A missing oxygen atom (v(O)) in CaZnGe2O6 (R-3, #148) was studied in ML-DD-RSH-CAM (remark: further charges may be stable), where its (+/0) donor level above the valence band equals 4.47 eV.
ML germanium monosulfide in contact with zinc(0001) was studied in ML-r2SCAN+rVV10, where its energy per unit area to separate the interface into unrelaxed slabs equals 0.54 J/m^2.
Within ML-r2SCAN+rVV10, Al2ZnSiN4(1 0 0) surface (P21, #4) is found to have an ionization potential of 5.52 eV.
ordered In0.5Ga0.5S (Pmn21, #31) was studied in ML-r²SCAN, where its rigidity modulus equals 19.8 GPa.
The (301) surface of Ge2Bi5 (Imma) was studied in ML-RPBE, where its hydrogen adsorption energy calculated with the RPBE functional equals 0.36 eV.
Within ML-r2SCAN+rVV10 with HSE06 band edges, rhombohedral RbTmO2(0001) covered by α-Li2O(111) (remark: 4f levels left out) is found to have a valence band offset Ev(film) − Ev(substrate) of -3.19 eV.
Within ML-HSE06 + SOC, the AlAsSb (Sb content 75%)/cadmium selenide heterojunction, pseudomorphic on GaAs(001) (remark: this method failed a lab check) is found to have a conduction band offset Ec(second layer) − Ec(first layer) of -0.72 eV.
ordered Hf0.2Zr0.8C(10-110) surface (R-3m, #166) was studied in an ML model of the study of adsorption in HSE06 (starting from r2SCAN's structures), where its adsorption energy E_ads of H at the HSE06 level equals -0.73 eV.
Within ML-HSE06 + SOC, the GaAsSb (Sb content 31.25%)/InGaP (In content 50%) heterojunction, pseudomorphic on GaAs(001) (remark: this method failed a lab check) is found to have a conduction band offset Ec(second layer) − Ec(first layer) of 0.11 eV.
Within ML-r²SCAN, Fe2Mn(1 5 0) surface (Cmcm, #63) is found to have a vacuum work function of 4.16 eV.
Ba3PtAu (Cmmm) was studied in ML-r²SCAN, where its plasma frequency equals 2.37 eV.
Within ML-r2SCAN+rVV10, amorphous B85Al8Zr7 oxynitride with 32% N (remark: a learned potential made the glass) is found to have a mass density (ρ) of 2.36 g/cm^3.